Al2InMoO6 (Fm-3m) was studied in ML-r2SCAN and HSE06, where its ionic contribution to the dielectric constant equals 8.1.

Within ML-r2SCAN, monoclinic La2NdGa3TeO8 (P2_1/m) is found to have an ionic contribution to the dielectric constant of 14.3.

Within ML-r2SCAN, monoclinic TlBiP2S6 (P2_1) is found to have an ionic contribution to the dielectric constant of 14.4.

BaSrCaP2 (Cmc21) was studied in ML-r2SCAN and r2SCAN+rVV10, where its ionic contribution to the dielectric constant equals 9.4.

Within ML-r2SCAN+U and HSE06, MnZrF6 (P-1) is found to have an ionic contribution to the dielectric constant of 5.1.

Within ML-r2SCAN and r2SCAN+rVV10, monoclinic MgMn2Te2Se (C2/c) is found to have an ionic contribution to the dielectric constant of 6.1.

Within ML-r2SCAN, trigonal BaCu2SnSe4 (P3_121) is found to have an ionic contribution to the dielectric constant of 3.61.

tetragonal Li7O2F3 (I4/mmm) was studied in ML-r2SCAN, where its ionic contribution to the dielectric constant equals 8.2.

Within ML-r2SCAN+U and HSE06, orthorhombic TcO(OH) (Pnma) is found to have an ionic contribution to the dielectric constant of 4.9.

Within ML-r2SCAN, orthorhombic BeSiCP (I2_12_12_1) is found to have an ionic contribution to the dielectric constant of 1.54.

CaZn2(PO4)2 (P-1) was studied in ML-r2SCAN, where its ionic contribution to the dielectric constant equals 4.6.

monoclinic YZrF7 (P2_1) was studied in ML-r2SCAN, where its ionic contribution to the dielectric constant equals 5.6.

rhombohedral ScMoN3 (R3c) was studied in ML-r2SCAN, where its ionic contribution to the dielectric constant equals 44.6.

ScWBO6 (P21) was studied in ML-r2SCAN, where its ionic contribution to the dielectric constant equals 10.8.

orthorhombic K2PtSe2 (Immm) was studied in ML-r2SCAN and r2SCAN+rVV10, where its ionic contribution to the dielectric constant equals 2.96.

rhombohedral CaMn(SeO4)2 (R-3) was studied in ML-r2SCAN+U and HSE06, where its ionic contribution to the dielectric constant equals 9.8.